ML-r²SCAN with HSE06's shift gives amorphous (Al₂O₃)₀.₃₅₂(GeO₂)₀.₄₃₈(La₂O₃)₀.₂₁₁ (remark: a learned potential made the glass; this method failed a lab check) a predicted optical band gap (Tauc) of 5.48 eV.

ML-HSE06 with spin–orbit coupling predicts that the junction between InₓAl₁₋ₓN (x = 0.1875) and In₀.₂₅Al₀.₁₂₅Ga₀.₆₂₅N, strained to GaN (0001) (remark: this method failed a lab check) has a band offset CBM(In₀.₂₅Al₀.₁₂₅Ga₀.₆₂₅N) − CBM(In₀.₁₈₇₅Al₀.₈₁₂₅N) of -0.84 eV.

ML-PBEsol predicts that a (112)-oriented tetragonal Ca₂Pt₉Sc₈ surface (P4/mmm) has an E_vac − E_F of 3.35 eV.

ML-r²SCAN+rVV10 with HSE06 band edges predicts that YSe(100) on top of AlAs(110) (remark: this method failed a lab check) has an electron injection barrier of 0.87 eV.

ML-r2SCAN predicts that the (010) surface of LuYMgSnO6 (Pc) has an E_vac − E_VBM of 6.25 eV.

an ML model of the study of a defect (r²SCAN+rVV10, against HSE06's band edges) predicts that a germanium-for-carbon substitution in rhombohedral C₄S₇Se (R32) (remark: further charges may be stable) has a defect formation energy at mid-gap under the most favorable growth conditions of 0.93 eV.

ML-r2SCAN gives orthorhombic BrO₈Sr₂VY₂ (Pbcm) a conduction-band effective mass of 7.3 m₀.

ML-HSE06 predicts that cubic Cs₂F₆Se (Fm3̄m) has a clamped-ion dielectric permittivity ε(∞) of 2.23.

ML-r2SCAN predicts that amorphous (SiO₂)₀.₆₆₇(La₂O₃)₀.₂₆₇(Al₂O₃)₀.₀₄(Y₂O₃)₀.₀₂₇ (remark: a learned potential made the glass) has an energy of formation of -3.33 eV atom⁻¹.

ML-r²SCAN with HSE06's shift gives amorphous (HfO₂)₀.₄₁₄(La₂O₃)₀.₁₈₃(BaO)₀.₃₄₃(SiO₂)₀.₀₅₉ (remark: a learned potential made the glass; this method failed a lab check) a predicted optical band gap (Tauc) of 5.22 eV.

ML-r2SCAN gives monoclinic sodium yttrium oxide (P2₁/c) (remark: without LO-TO splitting) a top zone-centre optical mode of 558 1/cm.

ML-HSE06 with spin–orbit coupling predicts that the junction between InₓGa₁₋ₓAs (x = 0.125) and InN, strained to In₀.₃₁₂₅Ga₀.₆₈₇₅As (001) (remark: this method failed a lab check) has a band offset VBM(In₀.₁₂₅Ga₀.₈₇₅As) − VBM(InN) of 0.11 eV.

an ML model of a dielectric-dependent hybrid with spin–orbit coupling gives the junction between SrZrO₃ and LaₓY₁₋ₓLuO₃ (x = 0.5), strained to GdScO₃ (001) (remark: this method failed a lab check) a band offset CBM(La₀.₅Y₀.₅LuO₃) − CBM(SrZrO₃) of 1.67 eV.

ML-r2SCAN predicts that tetragonal Al₅MgRh (P4/mmm) has a plasma energy of 5.74 eV.

ML-r²SCAN+rVV10 gives P-3m1 SrMg2Bi2(0001) on Pnnm OsP2(001) (remark: this method failed a lab check) a work of separation of 1.66 J/m2.

ML-r²SCAN+U predicts that a (103̄)-oriented monoclinic AgAsCrO₆ surface (P2₁/c) has an E_vac − E_VBM of 7.37 eV.

ML-r2SCAN predicts that monoclinic BaO₇Si₂Ti (C2) has an effective mass of a hole (m*_h) of 3.10 m₀.

ML-r2SCAN gives a (111)-oriented cubic In₃Si surface (Pm3̄m) a H₂O adsorption energy using the regularized-restored SCAN (r²SCAN) functional of -0.25 eV.

ML-r2SCAN predicts that hexagonal B₂HfPt₃ (P6/mmm) has a predicted E_g of 0.00 eV.

ML-r²SCAN with HSE06 band edges predicts that ScSn2 on GaN(10-10) (remark: this method failed a lab check) has an electron injection barrier of 0.60 eV.

ML-r2SCAN gives hexagonal S₆SeSr₂Te (P6̄2m) an ε_elec from r2SCAN of 7.05.

ML-r2SCAN predicts that CoSe2 (Pa-3) has a predicted E_g of 0.00 eV.

ML-r²SCAN+rVV10 with HSE06 band edges predicts that a selenium-for-bromine substitution in trigonal cesium bismuth bromide (P3̄m1) (remark: further charges may be stable) has a (0/-) defect level above the top of the valence band of 1.04 eV.

ML-r²SCAN+U gives tetragonal K₂O₇V₂Zn (P4̄2₁m) a formation energy per atom of -2.35 eV atom⁻¹.